Machine-learning estimates, not calculations

{"compound": "F-43m TiNiSn(100) on Pnma CaH2(001)", "method": "ML-estimated r2SCAN+rVV10", "W_sep [J m-2]": 1.68}
{"compound": "Pm3̄m ScAl₃(111) deposited on R3̄ CaSnF₆(011̄2)", "method": "ML-estimated r2SCAN+rVV10", "remark": "this method failed a lab check: work of separation", "W_sep [J m-2]": 0.81}
{"compound": "P6₃/mmc Ti(0001) deposited on Fm3̄m PrN(100)", "method": "ML-estimated r2SCAN+rVV10", "remark": "this method failed a lab check: work of separation", "W_sep [J m-2]": 2.75}
{"compound": "CrB-structured VB(101)–Ce(111) interface", "method": "ML-estimated r2SCAN+rVV10", "remark": "this method has passed no lab check, and failed one on pairs that react", "W_sep [J m-2]": 3.43}
{"compound": "pseudobrookite-structured Ta₃N₅(110)–Re(0001) interface", "method": "ML-estimated r2SCAN+rVV10", "remark": "this method failed its lab check", "W_sep [J m-2]": 2.75}
{"compound": "Cmcm InBr(010) deposited on Immm LiC(112)", "method": "ML-estimated r2SCAN+rVV10", "W_sep [J m-2]": 0.43}
{"compound": "Pm3̄n Mo₃Ga(100) deposited on P6₃/mmc Ru(101̄1)", "method": "ML-estimated r2SCAN+rVV10", "W_sep [J m-2]": 5.18}
{"compound": "R-3m PtCoO2(11-20) on Im-3m Fe(110)", "method": "ML-estimated r2SCAN+rVV10", "W_sep [J m-2]": 3.23}
{"compound": "P21/m MoTe2(001) on P6/mmm MgB2(10-10)", "method": "ML-estimated r2SCAN+rVV10", "W_sep [J m-2]": 1.26}
{"compound": "Pm3̄m Cu₃Au(100) deposited on P6₃/mmc Ti₂InN(0001)", "method": "ML-estimated r2SCAN+rVV10", "W_sep [J m-2]": 4.55}
{"compound": "Fm-3m LaMg3(110) on R-3m CaCN2(01-12)", "method": "ML-estimated r2SCAN+rVV10", "remark": "this method failed a lab check: work of separation", "W_sep [J m-2]": 0.75}
{"compound": "V(110) on Mo2C(110) (ζ-Fe2N structure)", "method": "ML-estimated r2SCAN+rVV10", "remark": "this method has passed no lab check, and failed one on pairs that react", "W_sep [J m-2]": 5.04}
{"compound": "P6₃/mmc Ti₂InN(0001) deposited on Fd3̄m YNi₂(111)", "method": "ML-estimated r2SCAN+rVV10", "W_sep [J m-2]": 3.46}
{"compound": "P6/mmm ThIr5(0001) on F-43m CdTe(110)", "method": "ML-estimated r2SCAN+rVV10", "remark": "this method failed a lab check: work of separation", "W_sep [J m-2]": 2.08}
{"compound": "P63/mmc Mg(10-11) on Fm-3m NaCl(110)", "method": "ML-estimated r2SCAN+rVV10", "remark": "this method failed a lab check: work of separation", "W_sep [J m-2]": 0.3}
{"compound": "Fm3̄m Co₂MnGe(111) deposited on P6₃/mmc C(0001)", "method": "ML-estimated r2SCAN+rVV10", "W_sep [J m-2]": 0.75}
{"compound": "F-43m ZnSe(100) on Fm-3m LiBr(100)", "method": "ML-estimated r2SCAN+rVV10", "W_sep [J m-2]": 0.49}
{"compound": "I41/amd Sn(110) on I4/mcm Ta2Ni(110)", "method": "ML-estimated r2SCAN+rVV10", "W_sep [J m-2]": 3.28}
{"compound": "P4/mbm Nb₃B₂(111) deposited on P2₁/c La₂Si₂O₇(001)", "method": "ML-estimated r2SCAN+rVV10", "remark": "this method failed a lab check: work of separation", "W_sep [J m-2]": 1.66}
{"compound": "Pmmn Cu₃Ge(100) deposited on I4/mcm Hf₂Ge(112)", "method": "ML-estimated r2SCAN+rVV10", "W_sep [J m-2]": 3.23}
{"compound": "Fm3̄m LaSe(100) deposited on R3̄m CaGa₂As₂(112̄0)", "method": "ML-estimated r2SCAN+rVV10", "remark": "this method failed a lab check: work of separation", "W_sep [J m-2]": 1.17}
{"compound": "P6̄m2 WC(101̄0) deposited on Pmn2₁ Te₂SO₇(010)", "method": "ML-estimated r2SCAN+rVV10", "remark": "this method failed a lab check: work of separation", "W_sep [J m-2]": 0.37}
{"compound": "Mg-ended aluminium diboride-structured MgB₂(0001)–Pt(001) interface", "method": "ML-estimated r2SCAN+rVV10", "remark": "this method has passed no lab check, and failed one on pairs that react", "W_sep [J m-2]": 4.84}
{"compound": "Fm3̄m PtIn₂(111) deposited on P6₃/mmc TlInS₂(101̄2)", "method": "ML-estimated r2SCAN+rVV10", "remark": "this method failed a lab check: work of separation", "W_sep [J m-2]": 0.71}
{"compound": "P6/mmm HfB₂(101̄1) deposited on P4/nmm PaAs₂(001)", "method": "ML-estimated r2SCAN+rVV10", "W_sep [J m-2]": 2.24}
{"compound": "P6₃/mmc Ti₃SiC₂(0001) deposited on P6̄m2 WC(101̄1)", "method": "ML-estimated r2SCAN+rVV10", "W_sep [J m-2]": 4.97}
{"compound": "Fm-3m Ca(110) on R-3c Ni3C(01-12)", "method": "ML-estimated r2SCAN+rVV10", "W_sep [J m-2]": 2.87}
{"compound": "Fm3̄m Co₂FeAl(110) deposited on Pm3̄m Ni₃Ge(110)", "method": "ML-estimated r2SCAN+rVV10", "W_sep [J m-2]": 4.26}
{"compound": "P6₃/mmc Pm(0001) deposited on Fd3̄m Si(100)", "method": "ML-estimated r2SCAN+rVV10", "remark": "this method failed a lab check: work of separation", "W_sep [J m-2]": 2.82}
{"compound": "I4̄2d AgAlS₂(101) deposited on I4̄2d CdGeAs₂(100)", "method": "ML-estimated r2SCAN+rVV10", "W_sep [J m-2]": 0.81}
{"compound": "I-42m Cu2HgGeS4(110) on Fm-3m NaCl(100)", "method": "ML-estimated r2SCAN+rVV10", "W_sep [J m-2]": 0.25}
{"compound": "Im3̄m Li(100) deposited on P3̄m1 La₂O₂S(0001)", "method": "ML-estimated r2SCAN+rVV10", "remark": "this method failed a lab check: work of separation", "W_sep [J m-2]": 0.9}